Approximate values: calculated results with some random noise added.

The association energy for neutral defects (isolated defects minus complex) for Na on Mg's site next to Ti on Mg's site in MgO (Fm-3m), according to approximate DFT-HSE06, is about 5.2 eV.
When tetragonal Pt2Si(100) on β-BaCu4S3(011) (remark: this method failed a lab check: a barrier's change between two metals on one substrate) is treated with approximate r2SCAN+rVV10 with HSE06 band edges, the ΦBn is 0.45 eV.
Turning to the Cl–O complex (Cl_{O}–O_{i}) in monoclinic ZrO2 (remark: Cl_O–O_i(0) has rearranged away from the named sites), the approximate DFT-HSE06 metastable charge-state transition level (0/−) under the CBM amounts to 2.8 eV.
For reference, the approximate DFT-r2SCAN binding energy between a solute atom and a vacancy (positive if favourable) for Cu-vacancy-assisted migration of Cu-site W in Cu is about 0.03 eV.
For Si on Hf's site next to a vacancy of Hf in HfSiO4 (I41/amd) (remark: Si_Hf–v_Hf(-4) may not be converged; v_Hf(-4) may not be converged), we find the approximate DFT-HSE06 association energy for n-type limit, EF = Ec (isolated defects minus complex) to be -0.4 eV.
For interstitial Cu (Cu_{i}) in m-HfO2, the approximate DFT-r2SCAN metastable charge-state transition level (+/0) referenced to the VBM is 4.60 eV.
The approximate r2SCAN+rVV10 with HSE06 band edges functional places the band offset VBM(PbI2) − VBM(SnSe) for the 2D heterostructure SnSe/PbI2 (remark: this method failed a lab check: barrier for holes) at about -2.2 eV.
The approximate PBE0 prediction for the association energy for (N_{O}–V_{In}) (q = +4) from N_{O} (q = +4) + V_{In} (q = 0) (isolated defects minus complex) of the N–vacancy complex (N_{O}–V_{In}) in InGaZnO4 (P2/m, monoclinic, long-range-ordered alloy) (remark: N_O–v_In(+4) may not be converged; N_O(+4) may not be converged; the host may rearrange around v_In(0)) is 5.37 eV.
The value we adopt for the approximate DFT-r2SCAN charge-state transition level (2−/3−) referenced to the VBM of a vacancy of Zn next to a vacancy of Zn in ZnTe (F-43m) (remark: v_Zn–v_Zn can rearrange into a lower defect) is 1.0 eV.
The charge-state transition level (0/3−) under the CBM for the F–vacancy complex (F_{O}–V_{Si}) in hafnon (HfSiO4) (remark: the host may rearrange around F_O–v_Si(0); F_O–v_Si can rearrange into a lower defect), according to approximate DFT-HSE06, is 4.17 eV.
Applied to interstitial Cu at the Al0.25Ga0.75N/GaN(0001) interface (2.85 x 10^14 cm^-2), approximate DFT-HSE06 gives the segregation energy from bulk GaN as about -0.02 eV.
